ML-DFT (r2SCAN) gives a neutral C vacancy in HfTi2C3 (space group P-3m1) (C-rich) a defect formation enthalpy ΔHf of 0.71 eV. ML-DFT (r2SCAN) gives an Y2In/InGaP2(110) stack an areal energy density of the interface of -1.69 J m⁻².